Estimated by a model fitted to DFT

ML-predicted HSE06 run on monoclinic HfO2 in P21/c, Re on Hf's site next to W on Hf's site (remark: shallow levels aren't counted) finished: E(2+/+) - E_VBM = 3.27 eV